Estimated by a model fitted to DFT

Task: estimate the surrogate r2SCAN+rVV10 result for Fm-3m Rh(100) on Fdd2 Y3Ge5(001).
Answer: work of interfacial separation 3.96 J/m²

Q: What does surrogate r2SCAN+rVV10 give for P4/nmm LaOF(100) on Fd-3m Mg2GeO4(110)?
A: The work of interfacial separation is 1.63 J/m².

Task: estimate the surrogate r2SCAN+rVV10 result for I4/mcm Hf2Ge(101) on I-42d AgAlS2(110) (remark: this method failed a lab check: work of separation).
Answer: work of interfacial separation 1.85 J/m²

Q: What does surrogate r2SCAN+rVV10 give for cubic TiN (100) covered by tetragonal Hf3Ge (100)?
A: The work of interfacial separation is 2.77 J/m².

Task: estimate the surrogate r2SCAN+rVV10 result for Pm-3m SrHg(111) on Pnnm Pd2B(010).
Answer: work of interfacial separation 2.26 J/m²

Task: estimate the surrogate r2SCAN+rVV10 result for cubic Ca3SnO (110) covered by cubic YPt3 (100) (remark: this method failed a lab check: work of separation).
Answer: work of interfacial separation 2.35 J/m²

Q: What does surrogate r2SCAN+rVV10 give for I4/mmm In(110) on P6/mmm YSi2(10-10)?
A: The work of interfacial separation is 1.21 J/m².

Q: What does surrogate r2SCAN+rVV10 give for Pm-3m PrCd(100) on R-3m RbLaSe2(0001) (remark: this method failed a lab check: work of separation)?
A: The work of interfacial separation is 0.36 J/m².

Q: What does surrogate r2SCAN+rVV10 give for tetragonal HfO2 (100) covered by CsCl-type HoHg (110) (remark: this method failed a lab check: work of separation)?
A: The work of interfacial separation is 2.39 J/m².

Q: What does surrogate r2SCAN+rVV10 give for cubic SiGe (110) covered by tetragonal YSi2 (001) (remark: this method failed a lab check: work of separation)?
A: The work of interfacial separation is 1.76 J/m².

Task: estimate the surrogate r2SCAN+rVV10 result for tetragonal ZrH2 (101) covered by perovskite Ti3AlN (100).
Answer: work of interfacial separation 2.51 J/m²

Q: What does surrogate r2SCAN+rVV10 give for tetragonal SrHBr (001) covered by tetragonal SnO2 (110)?
A: The work of interfacial separation is 0.57 J/m².